Surrogate-model predictions for materials that may not exist:

When TaVFeNi [P4/mmm] is calculated with ML-r2SCAN, the interband ε2 at 1 eV is 42.3.
When MgRh2Si2 [#139] is calculated with ML-r2SCAN, the interband ε2 at 1 eV is 23.1.
We ran ML-r2SCAN on CaPdAgSi2 [#119] and found that its interband ε2 at 1 eV is 22.5.
When Th2Nb7B5C [Cmmm] is calculated with ML-r2SCAN, the interband ε2 at 1 eV is 36.3.
When Ga4Cu5Sb4Mo2Rh5 [#123] is calculated with ML-r2SCAN, the interband ε2 at 1 eV is 28.8.
When Mn6GaGe [#137] is calculated with ML-r2SCAN, the interband ε2 at 1 eV is 30.3.
We ran ML-r2SCAN on Cr2Mn3 [#139] and found that its interband ε2 at 1 eV is 17.0.
We ran ML-r2SCAN on Yb2Au [#62] and found that its interband ε2 at 1 eV is 33.8.
When CaSc2Bi3 [#194] is calculated with ML-r2SCAN, the interband ε2 at 1 eV is 15.5.
When Zr10Re8Si3Pt9W6 [#35] is calculated with ML-r2SCAN, the interband ε2 at 1 eV is 35.1.
We ran ML-r2SCAN on Au9Mg4 [#215] and found that its interband ε2 at 1 eV is 55.6.
When Y3IrGa2Al3 [#189] is calculated with ML-r2SCAN, the interband ε2 at 1 eV is 22.1.